Surrogate-model predictions

Within ML-r²SCAN+rVV10, HoMg(100) (Pm-3m)/Ir(111) (Fm-3m) is found to have a work of interfacial separation of 4.36 J/m^2. Within ML-r²SCAN+rVV10, ZnCl2(100) (Pna21)/MgTe2O5(010) (Pbcn) is found to have a work of interfacial separation of 0.91 J/m^2. MgO(100) (Fm-3m)/Rb2S5(001) (P212121) was studied in ML-r²SCAN+rVV10, where its work of interfacial separation equals 0.4 J/m^2. Within ML-r²SCAN+rVV10, Ti3InN(100) (Pm-3m)/PtSi(100) (Pnma) is found to have a work of interfacial separation of 3.4 J/m^2. TiIr3(111) (Pm-3m)/K2Se(111) (Fm-3m) was studied in ML-r²SCAN+rVV10 (remark: this method failed a lab check: work of separation), where its work of interfacial separation equals 0.84 J/m^2. Mo3Si(100) (Pm-3n)/CdAs2O6(10-10) (P-31m) was studied in ML-r²SCAN+rVV10 (remark: this method failed a lab check: work of separation), where its work of interfacial separation equals 3.53 J/m^2. the Ca(001)/Ca-terminated CaSnO3(010) interface was studied in ML-r²SCAN+rVV10 (remark: this method failed a lab check: a work of adhesion's change between two substrates), where its work of separation (WoS) equals 1.06 J/m^2. Within ML-r²SCAN+rVV10, I4/mmm TiAl3(101) on P21/c SrNb2O6(011) (remark: this method failed a lab check: work of separation) is found to have a work of interfacial separation of 1.24 J/m^2. Within ML-r²SCAN+rVV10, Fd-3m LaRh2(100) on Pbam Ru5Si3(010) is found to have a work of interfacial separation of 3.77 J/m^2. Cmce Ga(100) on Pna21 BeSiN2(010) was studied in ML-r²SCAN+rVV10 (remark: this method failed a lab check: work of separation), where its work of interfacial separation equals 1.35 J/m^2. TiAlN2(001) (P4/mmm) [rock salt (100)]/SrHfO3(101) (Pnma) was studied in ML-r²SCAN+rVV10 (remark: this method failed a lab check: work of separation), where its work of interfacial separation equals 2.91 J/m^2. BaO(100) (Fm-3m)/InGaP2(001) (P-4m2) [zincblende (100)] was studied in ML-r²SCAN+rVV10, where its work of interfacial separation equals 1.3 J/m^2. Within ML-r²SCAN+rVV10, SrNb4O6(001) (P4/mmm)/Co3O4(100) (Fd-3m) (remark: this method failed a lab check: work of separation) is found to have a work of interfacial separation of 3.55 J/m^2. Within ML-r²SCAN+rVV10, P4/nmm BaHI(001) on I-42d AgAlTe2(101) is found to have a work of interfacial separation of 0.17 J/m^2. LaPd3(110) (Pm-3m)/InGaO3(11-20) (P63/mmc) was studied in ML-r²SCAN+rVV10 (remark: this method failed a lab check: work of separation), where its work of interfacial separation equals 2.6 J/m^2. NdCd(100) (Pm-3m)/SiGe(110) (F-43m) was studied in ML-r²SCAN+rVV10 (remark: this method failed a lab check: work of separation), where its work of interfacial separation equals 2.78 J/m^2. Ni3N(11-21) (P6322)/TaRu(101) (P4/mmm) was studied in ML-r²SCAN+rVV10, where its work of interfacial separation equals 4.75 J/m^2. Within ML-r²SCAN+rVV10, ZnTe(111)A (F-43m)/GeS(100) (Pnma) is found to have a work of interfacial separation of 0.32 J/m^2. TbTe(100) (Fm-3m)/Pt(111) (Fm-3m) was studied in ML-r²SCAN+rVV10, where its work of interfacial separation equals 2.92 J/m^2. Within ML-r²SCAN+rVV10, F-43m YPtSb(110) on Pm-3m BaSnO3(110) is found to have a work of interfacial separation of 1.9 J/m^2. Within ML-r²SCAN+rVV10, K(110) on CaSnO3(001) (orthorhombic perovskite structure) (remark: this method failed a lab check: a work of adhesion's change between two substrates) is found to have a work of separation (WoS) of 1.11 J/m^2. Within ML-r²SCAN+rVV10, RuAl(110) (Pm-3m)/La2O2S(01-11) (P-3m1) (remark: this method failed a lab check: work of separation) is found to have a work of interfacial separation of 1.34 J/m^2. ThN(100) (Fm-3m)/HfTe2(0001) (P-3m1) was studied in ML-r²SCAN+rVV10, where its work of interfacial separation equals 1.27 J/m^2. Sn(101) (I41/amd)/TiTc(110) (Pm-3m) was studied in ML-r²SCAN+rVV10, where its work of interfacial separation equals 2.96 J/m^2.